Pm-3m KMgF3(110) on P3121 GeO2(10-10), fit 4 by ML-r2SCAN+rVV10 => closest atomic contact across the interface 1.79 Å
film of NbTe2(20-1) on LaYO3(100) by ML-r2SCAN+rVV10 => closest atomic contact across the interface 2.35 Å
film of LiF(100) on Mo(110) by ML-r2SCAN+rVV10 => closest atomic contact across the interface 2.55 Å
Pm-3m NdZn(100) on P6/mmm NbAu2(11-20) by ML-r2SCAN+rVV10 => closest atomic contact across the interface 2.62 Å